These calculated values have been blurred a little, so none is exact

Formula; Symmetry; System; Theory; Remark; Result
β-silicon nitride; -; complex formed by Hf at the Si position and Hf at the Si position (HfSi–HfSi); approximate HSE; some electrons of Hf_Si–Hf_Si(-3) may be the host's own; transition level below conduction band (-2/-3) 0.55 eV
corundum (aluminum oxide); -; Li at the Al position (LiAl); approximate HSE; "the host may rearrange around Li_Al(+2); the host may rearrange around Li_Al(+1)"; transition level below conduction band (+2/+1) 8.35 eV
baddeleyite (zirconium dioxide); -; complex formed by Ca at the Zr position and Ga at the Zr position (CaZr–GaZr); approximate HSE; the host may rearrange around Ca_Zr–Ga_Zr(-1); transition level below conduction band (-1/-3) 3.1 eV
wurtzite GaN; P63mc; Cd on Ga's site next to a vacancy of Ga; approximate HSE; "Cd_Ga–v_Ga(+2) can rearrange into a lower defect; the host may rearrange around Cd_Ga–v_Ga(+2); Cd_Ga–v_Ga(+1) can rearrange into a lower defect; the host may rearrange around Cd_Ga–v_Ga(+1); Cd_Ga–v_Ga can rearrange into a lower defect"; transition level below conduction band (+2/+1) 2.64 eV
monoclinic IGZO (InGaZnO4); P2/m; complex formed by Sn at the In position and antisite Zn on the Ga sublattice (SnIn–ZnGa), an ordered alloy; approximate HSE; -; transition level below conduction band (+1/0) 2.4 eV
aluminum nitride (AlN); -; complex formed by Ca at the Al position and Y at the Al position (CaAl–YAl); approximate HSE; -; transition level below conduction band (+1/0) 5.06 eV
zinc(II) oxide (ZnO); -; complex formed by S at the O position and a Zn-site vacancy (SO–VZn); approximate HSE; S_O–v_Zn can rearrange into a lower defect; transition level below conduction band (0/-2) 1.17 eV